compound	method	remark	eWF [eV]
Pt3Mg–Al2O3 interface, with 7 O/nm² at the interface	ML-r²SCAN	a learned potential made the glass; this method failed a lab check	5.64
Bi3Si–ZrO2 interface	ML-r²SCAN	a learned potential made the glass; this method failed a lab check	4.28
crystalline Au3Ni–ZrO2 interface	ML-r²SCAN	a learned potential made the glass; this method failed a lab check	4.83
crystalline Sb3Tc–Al2O3 interface	ML-r²SCAN	a learned potential made the glass; this method failed a lab check	4.65
IrCd on amorphous SiO2	ML-r²SCAN	a learned potential made the glass; this method failed a lab check	3.80
W3Ir–Al2O3 interface, with 7 O/nm² at the interface	ML-r²SCAN	a learned potential made the glass; this method failed a lab check	5.11
W3Mn–Al2O3 interface, with 7 O/nm² at the interface	ML-r²SCAN	a learned potential made the glass; this method failed a lab check	4.83
Ba3Cr–ZrO2 interface	ML-r²SCAN	a learned potential made the glass; this method failed a lab check	3.56
crystalline CaZrN2–HfO2 interface	ML-r²SCAN	a learned potential made the glass; this method failed a lab check	3.85
IrOs–ZrO2 interface	ML-r²SCAN	a learned potential made the glass; this method failed a lab check	4.63
CrCo–ZrO2 interface	ML-r²SCAN	a learned potential made the glass; this method failed a lab check	4.24
Pt3Y–HfO2 interface	ML-r²SCAN	a learned potential made the glass; this method failed a lab check	4.35
crystalline Ir on amorphous HfSiO4	ML-r²SCAN	a learned potential made the glass; this method failed a lab check	5.41
W3Tc on amorphous HfSiO4	ML-r²SCAN	a learned potential made the glass; this method failed a lab check	4.25
PbSn–ZrO2 interface, with 4.5 O/nm² at the interface	ML-r²SCAN	a learned potential made the glass; this method failed a lab check	4.56
Pt3Rh–ZrO2 interface	ML-r²SCAN	a learned potential made the glass; this method failed a lab check	5.07